* SrSc₂Ni₁₂P₈ (space group R32): ML-r2SCAN+rVV10 (remark: without LO-TO splitting) highest zone-center phonon frequency 435 cm-1
* Ba₂ZnO₃(001)/TiO₂(112) (I4₁/amd) interface: ML-r2SCAN+rVV10 with HSE06 band edges valence offset (film less substrate) 0.78 eV
* TiNiSn(110)/cubic GeTe(100) interface: ML-r2SCAN+rVV10 with HSE06 band edges valence offset (film less substrate) -0.58 eV
* junction between Zn₀.₃₇₅Cd₀.₃₇₅Mg₀.₂₅Se and Al₀.₇₅Ga₀.₂₅As₀.₄₃₇₅Sb₀.₅₆₂₅, strained to InP (110): ML-HSE06 + spin-orbit coupling (remark: this method failed a lab check) hole barrier from the first layer into the second -1.39 eV
* Gd₂Sn₂O₇(110)/GaAs(110) interface: ML-r2SCAN+rVV10 with HSE06 band edges (remark: 4f levels left out) valence offset (film less substrate) -2.78 eV
* BaYGa₃O₇ (space group Cmm2): ML-DFT-r2SCAN hole mass 5.1 m_e
* AuIn₂–AlGaSb₂(110) interface: ML-DFT-r2SCAN interface energy 0.56 J/m²
* amorphous Fe₈₅Si₅B₅Ta₅: ML-DFT-r2SCAN (remark: a learned potential made the glass) formation energy 0.08 eV/atom
* HfN(100) covered by cubic C(100): ML-r2SCAN+rVV10 (remark: this method failed a lab check) work of separation 4.08 J/m²
* Ga₃Si₂Bi₉O₂₂ (space group Cmc2₁): ML-DFT-r2SCAN bulk modulus 71 GPa
* Zn5SeS4 (space group I-4m2), Se migration by the interstitial mechanism, charge: 1, path: the easiest: ML-r2SCAN on a learned potential's paths migration barrier 0.47 eV
* Fe₂Se₃Ba (space group P1), (110) surface plane: ML-r2SCAN+rVV10 ionization energy 4.48 eV
* Tb₂WO₆ (space group P4₂/mnm): ML-DFT-r2SCAN mean lattice thermal conductivity with one isotope of each element at 300 K by the Boltzmann equation in r2SCAN 6.8 W/(m K)
* Cs2Pt3Se4 (space group Fmmm): ML-r2SCAN+rVV10 hole mass 1.18 m_e
* Mg₃BeTe₄ (space group P4̄3m), point defect Co_Mg: ML-r2SCAN+rVV10 with HSE06 band edges (remark: further charges may be stable) transition level above valence band (0/-1) 2.17 eV
* Sc(O₂)(PO₄) (space group P2₁/c): ML-DFT-r2SCAN shear modulus 23.0 GPa